Machine-learning estimates, not calculations

ML-predicted HSE gives I on O's site next to N on O's site in HfZrO4 (Pc) (an ordered alloy) (remark: shallow levels aren't counted) a transition level above valence band (+6/+4) of 0.91 eV. ML-HSE gives a fluorine substitutional complexed with a sodium interstitial in c-silicon (remark: shallow levels aren't counted) a transition level above valence band (+1/0) of 0.5 eV. ML-predicted HSE gives oxygen-site phosphorus complexed with a vacancy on the aluminum sublattice in theta-alumina (remark: shallow levels aren't counted) a transition level above valence band (+5/+4) of 0.24 eV. estimated HSE gives Cd on Ga's site next to interstitial O in InGaZnO4 (P2/m) (an ordered alloy) (remark: shallow levels aren't counted) a transition level above valence band (0/-1) of 1.4 eV. ML-HSE predicts that an oxygen antisite on the silicon site complexed with a lithium interstitial in sinoite (disilicon dinitride oxide) (remark: shallow levels aren't counted) has a transition level above valence band (0/-1) of 3 eV. ML-HSE gives silicon-site barium complexed with silicon-site tin in alpha-quartz silica (remark: shallow levels aren't counted) a transition level above valence band (0/-1) of 2.86 eV. surrogate HSE gives C on O's site next to Sb on Sn's site in rutile SnO2 (P42/mnm) (remark: shallow levels aren't counted) a transition level above valence band (+3/0) of 2.08 eV. ML-predicted HSE predicts that oxygen-site chlorine complexed with scandium-site titanium in C-type scandium oxide (remark: shallow levels aren't counted) has a transition level above valence band (0/-1) of 5.42 eV.